Output of a DFT surrogate for known or invented materials (not calculations).

cubic silver (Fm-3m, No. 225), dilute V solute / ML-DFT-r2SCAN / solution enthalpy referenced to the pure solute element: 1.01 eV
AlN (Fm-3m), Si on Al's site / ML-DFT-HSE06 (remark: further charges may be stable) / (0/−) thermodynamic transition level above the valence band edge: 5.27 eV
In2Al7P9 (P63cm), carriers: electrons / ML-HSE06 with spin-orbit coupling where it matters, over all directions / effective mass of electrons: 0.48 m_0
hexagonal Ru2B3(10-12) on an orthorhombic ScAlO3(110) substrate / ML-r²SCAN+rVV10 with HSE06 band edges (remark: this method failed a lab check) / Schottky barrier to the conduction band: 2.68 eV
cubic MgPd(110) on an orthorhombic Ag2SO4(011) substrate / ML-r²SCAN+rVV10 with HSE06 band edges (remark: this method failed a lab check) / Schottky barrier to the conduction band: 0.63 eV
orthorhombic CuInSeS(211) (I212121, No. 24) / ML-DFT-r2SCAN / surface energy: 0.50 J m-2
rhombohedral antimony (R-3m, No. 166), dilute Te solute / ML-r²SCAN+rVV10 / solution enthalpy referenced to the pure solute element: -0.04 eV
monoclinic Cr7OsN16 (Pm, No. 6) / ML-DFT-r2SCAN / E_form: -0.17 eV atom⁻¹
monoclinic Li9LaTi13Nb4O42(010) (Cc, No. 9), from the bulk band edges / ML-DFT-r2SCAN / E_vac − E_VBM: 7.22 eV
monoclinic Th(Si2O4)2·2H2O(011) (C2/c, No. 15), from the bulk band edges / ML-r²SCAN+rVV10 / E_vac − E_VBM: 6.87 eV
KLi7Zn32As9P15 (P-1) / ML-DFT-r2SCAN / effective mass of electrons: 0.251 m_0
Fe4Pd5Al (P1), (001) surface / an ML model of the study of adsorption in HSE06+D4 (starting from r²SCAN's structures) / energy of adsorption of chlorine from D4-corrected HSE06: -1.46 eV
rhombohedral CdScPSe (R3m, No. 160) / ML-r²SCAN+rVV10 / lattice contribution to the thermal conductivity at 300 K (directional average, single isotope per element, r2SCAN + BTE): 5.4 W/(m·K)
glassy Si21.7Al9.8Ca3.6Ti1.1O63.8 / ML-r²SCAN+rVV10 (remark: a learned potential made the glass) / density: 2.53 g/cm³
tetragonal Au3Pt4Ge(116) (I4/mmm, No. 139) / ML-DFT-r2SCAN / surface energy: 1.20 J m-2
cubic Pt5AgS8(210) (F-43m, No. 216) / ML-DFT-r2SCAN / surface energy: 0.65 J m-2